Estimates for ideal, clean interfaces

## P63/mmc Nb2GaC(0001) covered by I41md NbAs(001)
ML-r2SCAN+rVV10 results
work per unit area to separate the interface into two free surfaces: 4.57 J/m^2

## P6222 NbSi2(10-11) on R-3m LiPb(10-11)
ML-r2SCAN+rVV10 results
work per unit area to separate the interface into two free surfaces: 1.62 J/m^2

## P42/mnm MgSb2O6(001) on Pmc21 ScAlN2(010) [wurtzite (10-10)]
ML-r2SCAN+rVV10 results
work per unit area to separate the interface into two free surfaces: 2.57 J/m^2

## P-4m2 InGaP2(112) [zincblende (110)] covered by Pm-3m YPt3(110)
ML-r2SCAN+rVV10 results
remark: this method failed a lab check: work of separation
work per unit area to separate the interface into two free surfaces: 3.44 J/m^2

## R-3 CrGeTe3(0001) covered by P-3m1 MgBr2(0001)
ML-r2SCAN+rVV10 results
work per unit area to separate the interface into two free surfaces: 0.23 J/m^2

## Pnma LaGaO3(001) covered by Cmcm HfGe2(010)
ML-r2SCAN+rVV10 results
remark: this method failed a lab check: work of separation
work per unit area to separate the interface into two free surfaces: 2.14 J/m^2

## Pnma Ca3SiO(001) covered by P42/mnm MnF2(100)
ML-r2SCAN+rVV10 results
work per unit area to separate the interface into two free surfaces: 1.68 J/m^2

## I-4m2 KGa3(112) covered by Im-3m Cr(110)
ML-r2SCAN+rVV10 results
remark: this method failed a lab check: work of separation
work per unit area to separate the interface into two free surfaces: 2.27 J/m^2

## I-42d ZnSnSb2(100) covered by P6322 Ni3N(10-11)
ML-r2SCAN+rVV10 results
remark: this method failed a lab check: work of separation
work per unit area to separate the interface into two free surfaces: 2.47 J/m^2

## Pm-3m TiRu(111) covered by Fm-3m Co2MnSi(111)
ML-r2SCAN+rVV10 results
work per unit area to separate the interface into two free surfaces: 4.45 J/m^2

## P6/mmm SrPd5(10-10) on I-42d CaGeN2(101)
ML-r2SCAN+rVV10 results
remark: this method failed a lab check: work of separation
work per unit area to separate the interface into two free surfaces: 2.26 J/m^2

## P-3m1 Ti2O(10-10) covered by Pm-3n V3Si(110)
ML-r2SCAN+rVV10 results
work per unit area to separate the interface into two free surfaces: 4.89 J/m^2